# Learned estimates of DFT results for real and hypothetical materials (not first-principles results)

## Pt2Si(101)/KAlF4(001) contact
ML-r²SCAN+rVV10 with HSE06 band edges results
remark: this method failed a lab check
electron barrier: 5.55 eV